Approximate values: calculated results with some random noise added.

Property: E_bind (E_F at the VBM, positive if bound); system: B on Ge's site next to interstitial Li in diamond-cubic Ge (Fd-3m); approximate HSE06 value: about -0.2 eV.
In the case of interstitial H next to interstitial O in HfO2 (Pca21), the E_bind (Hᵢ• + Oᵢ• -> (Hᵢ–Oᵢ)••, positive if bound) from approximate HSE06 is about 0.3 eV.
For reference, the approximate HSE06 E_bind (C_N′ + Hᵢ′ -> (C_N–Hᵢ)′′, positive if bound) for a defect pair of a H interstitial and C replacing N (Hᵢ–C_N) in hexagonal BN (remark: C_N–H_i(-2) is lower with its parts further apart) is -0.8 eV.
The approximate HSE06 number for the E_bind (P_Si• + V_Si′′ -> (P_Si–V_Si)′, positive if bound) of a defect pair of a Si vacancy and P replacing Si (VSi–PSi) in quartz (SiO₂) (P3₂21) (remark: P_Si–v_Si(-1) has rearranged away from the named sites; the host may rearrange around P_Si–v_Si(-1); the host may rearrange around v_Si(-2)) is 3.3 eV.
The E_bind (Li_Ga′ + Sn_Ga• -> (Li_Ga–Sn_Ga)×, positive if bound) for a defect pair of Sn replacing Ga and Li replacing Ga (SnGa–LiGa) in beta-Ga₂O₃ (C2/m), according to approximate HSE06, is 0.6 eV.
The table lists the approximate HSE06 E_bind (Li_Mg′ + Ti_Mg•• -> (Li_Mg–Ti_Mg)•, positive if bound) for Li on Mg's site next to Ti on Mg's site in MgO (Fm-3m) as 0.88 eV.
The approximate HSE06 number for the E_bind (O_P• + V_Ga′ -> (O_P–V_Ga)×, positive if bound) of a defect pair of a Ga vacancy and O replacing P (VGa–OP) in zinc blende GaP (F4̄3m) (remark: v_Ga can rearrange into a lower defect) is about 1.90 eV.
